Predictions of a model fitted to DFT for materials that may not exist (not simulated directly):

YRhZn4 (Cmc21) was studied in ML-DFT (r2SCAN), where its formation energy with spin-orbit coupling equals -0.44 eV/atom.
Te7H8CuIN2O (P-1) was studied in ML-r2SCAN+rVV10, where its formation energy with spin-orbit coupling equals -0.26 eV/atom.
Hf3Sc3V12SiSn6W9 (Amm2) was studied in ML-DFT (r2SCAN), where its formation energy with spin-orbit coupling equals -0.19 eV/atom.
La5AlSe4 (I4/mmm) was studied in ML-r2SCAN+rVV10, where its formation energy with spin-orbit coupling equals -1.89 eV/atom.